amorphous SiO2/HfO2 with an oxide layer of 50% Rb and 50% La, at 3.6×10¹⁴ cations/cm² | ML-r2SCAN meta-GGA (remark: a learned potential made the glass; this method failed a lab check; the HfO2 is largely crystalline) | threshold shift -1.376 V
amorphous SiO2–HfO2 dielectric stack incorporating a layer of Tb–Ca–O with cation fractions of 75% Tb and 25% Ca | ML-r2SCAN meta-GGA (remark: a learned potential made the glass; this method failed a lab check; the HfO2 is largely crystalline) | threshold shift -0.559 V